Within ML-r2SCAN+rVV10 with HSE06 band edges, the antimony(01-12)–ML gallium telluride interface (remark: this method failed a lab check) is found to have an electron barrier of 0.6 eV.
Within ML-r2SCAN+rVV10 with HSE06 band edges, cubic zirconium nitride (100) on top of tetragonal BST50(110) [perovskite (100)] (remark: this method failed a lab check) is found to have an electron barrier of 0.1 eV.
Within ML-HSE06, on the structure from r2SCANh, La<sub>3</sub>Ga<sub>3</sub>Al<sub>2</sub>SnO<sub>14</sub> in P321 is found to have an electronic permittivity in HSE06 of 3.4.
Within ML-r²SCAN, Mg<sub>2</sub>Si<sub>4</sub>B<sub>18</sub>C in P1 (remark: without LO-TO splitting) is found to have a top optical phonon of 1085 cm⁻¹.
non-crystalline Ga<sub>0.69</sub>Al<sub>0.22</sub>Sc<sub>0.09</sub>O<sub>1.27</sub>N<sub>0.16</sub> was studied in ML-r²SCAN (remark: a learned potential made the glass), where its formation energy equals -2.4 eV/atom.
Within ML-r²SCAN, LiAgS in Cmme is found to have a mean electron mass of 0.4 electron masses.
the Ga<sub>0.875</sub>In<sub>0.125</sub>N/In<sub>0.1875</sub>Al<sub>0.0625</sub>Ga<sub>0.75</sub>N heterojunction, pseudomorphic on ZnO(10−10) was studied in ML-HSE06+SOC (remark: this method failed a lab check), where its hole barrier from the first layer into the second equals 0.0 eV.
Within ML-r²SCAN, Vac<sub>Cl</sub> in BaCl<sub>2</sub> (barium chloride) in Fm-3m (remark: further charges may be stable) is found to have a transition level above valence band (0/-1) of 6.1 eV.
non-crystalline TeO<sub>2</sub>-HfO<sub>2</sub> (molar ratio 61:39) was studied in ML-r2SCAN+rVV10 (remark: a learned potential made the glass), where its density equals 6.6 g/cm³.
Li2ZnSiSe4 in I-4 was studied in ML-r²SCAN, where its shear modulus equals 19 GPa.
ScTa<sub>3</sub>SnBP in P-3m1 was studied in ML-r²SCAN, where its energy of formation equals -0.7 eV per atom.
A dilute Pt impurity in Rh (rhodium) in Fm-3m was studied in ML-r²SCAN, where its heat of solution from its element equals -0.1 eV.
Hf$_{3}$Nd$_{3}$PbSbO$_{14}$ in P3$_{1}$21 was studied in ML-r2SCAN+U, where its mean electron mass equals 1.1 electron masses.
Within ML-r2SCAN+rVV10, non-crystalline Al<sub>0.51</sub>Hf<sub>0.41</sub>Y<sub>0.08</sub>O<sub>0.45</sub>N<sub>0.84</sub> (remark: a learned potential made the glass) is found to have a Young's modulus of 168 GPa.
The (110) face of CaMgGe<sub>2</sub>As<sub>4</sub> in C2/c was studied in ML-r2SCAN+rVV10, where its surface energy equals 0.7 J/m².
ZrMn6Ga6 in Imm2 was studied in ML-r²SCAN, where its plasma frequency equals 1.7 eV.
Within ML-r2SCAN+rVV10 with HSE06 band edges, hexagonal molybdenum mononitride (11-20) on top of cubic zinc sulfide (110) (remark: this method failed a lab check) is found to have an electron barrier of 1.2 eV.
The (130) face of BaYCuTe<sub>3</sub> in Cmcm (from the bulk band edges) was studied in ML-r2SCAN+rVV10, where its ionization potential equals 4.0 eV.
Within ML-r2SCAN+D3, non-crystalline Se<sub>52</sub>As<sub>24</sub>Sb<sub>24</sub> (remark: a learned potential made the glass) is found to have a formation energy of -0.1 eV/atom.
amorphous Ge<sub>0.6</sub>Sc<sub>0.4</sub>O<sub>1.8</sub> on top of gallium arsenide was studied in ML-r2SCAN with hybrid band edges (remark: a learned potential made the glass; this method failed a lab check), where its electron barrier equals 1.3 eV.
Tm<sub>5</sub>Pb<sub>3</sub>Al in C2/m was studied in ML-r²SCAN, where its bulk modulus equals 63 GPa.
the Ti<sub>3</sub>C<sub>2</sub>Cl<sub>2</sub>–ML hafnium diselenide interface was studied in ML-r2SCAN+rVV10, where its unrelaxed work of separation equals 0.2 J/m².
Within ML-r²SCAN, the (10-10) surface of Zr3Rh2Zn in P-3m1 is found to have a surface energy of 1.7 J/m².
Within ML-r2SCAN on a learned potential's paths, migration of the S vacancy in Zr<sub>5</sub>S<sub>8</sub> in C2/m (ion charge: -2, path: the easiest) is found to have a migration barrier of 1.8 eV.